# Properties predicted by machine learning

La2InAlO6 (P21)
functional: ML-r2SCAN
κ<sub>L</sub> (avg., isotopically pure, 300 K, r2SCAN-BTE): 3.7 W/(m K)

a-SiO<sub>2</sub>/a-HfO<sub>2</sub> interface with Lu–Na oxide interlayer (cation ratio 75:25)
functional: ML-r2SCAN
remark: a learned potential made the glass; this method failed a lab check; the HfO2 is largely crystalline
threshold voltage shift: -0.691 V

crystalline VW on amorphous HfSiO4
functional: ML-r2SCAN
remark: a learned potential made the glass; this method failed a lab check
effective work function of the metal on the dielectric: 4.28 eV

CaFe<sub>2</sub>O<sub>4</sub> (Cmcm, no. 63)
functional: ML-r2SCANh
high-frequency dielectric constant ε<sub>∞</sub>: 5.28

Sc<sub>3</sub>RuC<sub>4</sub>/diamond(111) interface
functional: ML-r2SCAN
specific interface energy γ<sub>i</sub>: 2.58 J/m^2

amorphous Si46Ba24Ir19B11 oxynitride with 11% N
functional: ML-r2SCAN+rVV10
remark: a learned potential made the glass
modulus of elasticity: 59 GPa

LiCuMgSiS4 (P21)
functional: ML-r2SCAN
high-frequency dielectric constant ε<sub>∞</sub>: 4.89

Sn4As2Se (C2/m)
functional: ML-r2SCAN+rVV10
estimated band gap: 0.00 eV